Fe2Ti3O8 (space group C2/m)
functional: ML-r2SCAN+U
remark: without LO-TO splitting
highest Γ-point phonon frequency: 704 cm-1